Output of a DFT surrogate for real and hypothetical materials:

When Rh4 Sn1 W1 (Pmmm) is calculated with ML-r²SCAN, the DOS(E<sub>F</sub>) is 0.65 per eV per atom. We ran ML-r²SCAN on Au1 Ga3 Mg10 (P-1) and found that its DOS(E<sub>F</sub>) is 0.32 per eV per atom.